Formula & Symmetry & System & Method & Remark & Result \\
\hline
TiNi2Ga on diamond(110) & - & - & ML-r2SCAN meta-GGA & - & specific interface energy γ$_i$ 3.59 J m⁻² \\
Ca3CoMnO6 & R-3c & Mn migration by the vacancy mechanism, charge: 2, path: the easiest & ML-HSE06 on a learned potential's paths & - & migration energy barrier 2.40 eV \\
Rb$_2$ScH$_2$P$_2$O$_6$F & P-3m1 & - & ML-r2SCAN meta-GGA & without LO-TO splitting & highest optical phonon frequency at Γ 2413 cm^-1 \\
Co20Re3B6 & Fm-3m & Re and Co on each other's sites, charge: 0 & ML-r2SCAN meta-GGA & - & antisite pair formation energy (nearby sites) 0.54 eV \\